| crystal | functional | remark | work of separation [J/m²] |
|---|---|---|---|
| KErS2(10-14) deposited on Ta2GaC(0001) | ML-r²SCAN+rVV10 | this method failed a lab check | 1.76 |